Surrogate-model predictions

Task: estimate the ML-predicted HSE06 result for the nearest-neighbour pair of Si at an interstitial site and Zn on the Si sublattice in α-quartz SiO2.
Answer: complex binding energy, Zn_Si(-1) + Si_i(+2) → Zn_Si–Si_i(+1) 5.14 eV

Q: What does surrogate HSE06 give for Sr on the B sublattice immediately neighbouring As occupying one N site in bulk hexagonal BN?
A: The pair binding energy at total charge -1 is 0.8 eV.

Q: What does ML-estimated r2SCAN give for C_i, q = +2 in GaSb in F-43m (zinc-blende)?
A: The kinetic barrier to long-range diffusion is 0.65 eV.

Task: estimate the ML-HSE06 result for N replacing an O atom next to substitutional P on the O sublattice in litharge-type SnO.
Answer: binding energy associated with N_O(-1) + P_O(-1) + h⁺ → N_O–P_O(-1) 0.27 eV

Task: estimate the surrogate HSE06 result for a nearest-neighbor pair of Te in place of one O atom and a Mg atom occupying a Si site in hafnon (HfSiO4).
Answer: E_B (neutral) 3.96 eV

Q: What does estimated r2SCAN give for Fe on interstitial sites [+2] in YOF (rhombohedral)?
A: The rate-limiting migration barrier is 2.08 eV.

Task: estimate the ML-HSE06 result for migration of interstitial Mn in HfO2 in Pca21 (polar orthorhombic, charge +1).
Answer: migration barrier 2.4 eV

Q: What does estimated r2SCAN give for the +1 state of the Ni interstitial in TiO2 in P42/mnm (rutile)?
A: The migration enthalpy is 0.46 eV.

Q: What does ML-HSE06 give for the nearest-neighbour configuration of Y on the Si sublattice and substitutional Ag on the Si site in β-Si3N4?
A: The binding energy (attraction positive) for Ag_Si(0) + Y_Si(-1) → Ag_Si–Y_Si(-1) is 0.64 eV.

Q: What does ML-predicted HSE06 give for the Al-on-In substitution and the Ta_In substitutional defect side by side in bixbyite In2O3?
A: The stabilization energy of the pair in Al_In(0) + Ta_In(+2) → Al_In–Ta_In(+2) is 0.11 eV.

Task: estimate the ML-predicted HSE06 result for the Cu_i-Fe_i pair in alpha-quartz GeO2 (remark: shallow levels aren't counted).
Answer: (0/-1) level measured from the valence band maximum 4.71 eV

Task: estimate the surrogate HSE06 result for the Ca_Al-Hf_Al pair in rhombohedral LaAlO3 in R-3c (remark: shallow levels aren't counted).
Answer: transition level above valence band (+1/0) 0.45 eV